Surrogate-model predictions for known or invented materials:

crystal; space group; system; functional; remark; result
P42/mnm MgF2(110) on Fd-3m ZnGa2O4(100); -; -; ML-r2SCAN+rVV10; this method failed a lab check; separation work 1.45 J/m^2
AuAg₆Te₄; Cm, monoclinic; -; ML-r2SCAN+rVV10; -; shear modulus 10.9 GPa
film of Ba₃P₂O₈(0001) on zinc oxide (10-10); -; -; ML-r2SCAN+rVV10 with HSE06 band edges; -; valence band step from ZnO to Ba₃P₂O₈ -0.50 eV
amorphous 28.6Al₂O₃·26.1La₂O₃·31.9ZrO₂·13.4Ta₂O₅; -; -; ML-r2SCAN+rVV10; a learned potential made the glass; Young's modulus (Y) 106 GPa
PdSr₂O₄; P4/ncc, tetragonal; temperature: 300 K; ML-DFT-r2SCAN; -; phonon thermal conductivity of the isotopically pure crystal 4.0 W/m·K
a-Ag₈₂Te₁₈; -; -; ML-r2SCAN with HSE06's shift; "a learned potential made the glass; this method failed a lab check"; estimated Tauc bandgap E_g 1.68 eV
Al₂ScC₂; P-3m1, trigonal; -; ML-DFT-r2SCAN; -; plasma energy ħω_p 4.45 eV
a-SiO₂/a-HfO₂ (oxide layer: 50% Sr + 50% Y); -; -; ML-DFT-r2SCAN; "a learned potential made the glass; this method failed a lab check; the HfO2 is largely crystalline"; threshold voltage shift -0.839 V
SnHgAg₂TeS₃; P1, triclinic; -; ML-r2SCANh; without LO-TO splitting; ω_max(Γ) 336 cm⁻¹
Zn₃Ti₃Mg₆Ca₈Sr₄; P4/mmm, tetragonal; (100) slab; ML-RPBE; -; ΔE_C (RPBE) 1.81 eV
iridium oxide in contact with diamond(100); -; -; ML-r2SCAN with HSE06 band edges; this method failed a lab check; n-SBH 4.03 eV
Y3NiAg2In3; P-62m; -; ML-DFT-r2SCAN; -; compression modulus 82 GPa
a-Ge₃₄As₂₄S₄₂; -; -; ML-r2SCAN+D3; a learned potential made the glass; energy of formation per atom -0.11 eV/atom
RuS₂; Pa-3, cubic; S-site P (PS); ML-DFT-HSE06; further charges may be stable; (+/0) donor level above the valence band 0.40 eV
Be₂NiW; P4/mmm, tetragonal; (201) slab; ML-DFT-r2SCAN; -; surface energy γ 2.97 J/m^2
MoGa₂O₆; P2₁/c, monoclinic; migration of the Ga interstitial, ion charge: 3, path: the easiest; ML-r2SCAN on a learned potential's paths; -; migration energy ΔE_m 1.12 eV